Estimates for ideal, clean interfaces

Task: estimate the ML-r2SCAN+rVV10 result for TiSi2(010) [Cmcm] on NiGe(001).
Answer: W_sep 2.9 J m-2

Task: estimate the ML-r2SCAN+rVV10 result for TiN(001) deposited on TiSi-ended Ti5Si3(10−11) (remark: this method has passed no lab check, and failed one on pairs that react).
Answer: W_sep 1.85 J m-2

Task: estimate the ML-r2SCAN+rVV10 result for P63/mmc VP(10-10) on Cmcm YSi(010).
Answer: W_sep 2 J m-2

Task: estimate the ML-r2SCAN+rVV10 result for Cmc21 Cs2Se3(110) on P-3m1 Li2CeP2(0001).
Answer: W_sep 0.37 J m-2

Q: What does ML-r2SCAN+rVV10 give for NbSe2(0001) on ScRh3(111)?
A: The W_sep is 2.07 J m-2.

Task: estimate the ML-r2SCAN+rVV10 result for CoAl(110) deposited on KBr(110) (remark: this method failed a lab check: a work of adhesion's change between two substrates).
Answer: W_sep 0.37 J m-2

Task: estimate the ML-r2SCAN+rVV10 result for P-3m1 HfS2(0001) on P63mc CuI(10-10).
Answer: W_sep 0.17 J m-2

Task: estimate the ML-r2SCAN+rVV10 result for TiSe(10-10) on Nb(100).
Answer: W_sep 2.78 J m-2